Machine-learning estimates, not calculations

{"formula": "cubic PrH2(110)/SiO2(110) [I-42d] stack", "xc": "estimated r²SCAN+rVV10", "remark": "this method failed a lab check: work of separation", "work of separation [J/m^2]": 2}
{"formula": "hexagonal NbN(10-10)/cubic ThN(111) stack", "xc": "estimated r²SCAN+rVV10", "work of separation [J/m^2]": 3.4}
{"formula": "rhombohedral MgTiO3(01-12)/antifluorite Na2O(110) stack", "xc": "estimated r²SCAN+rVV10", "work of separation [J/m^2]": 1.2}
{"formula": "tetragonal Zr2Si(101)/monoclinic Ni3Sn4(20-1) stack", "xc": "estimated r²SCAN+rVV10", "work of separation [J/m^2]": 3}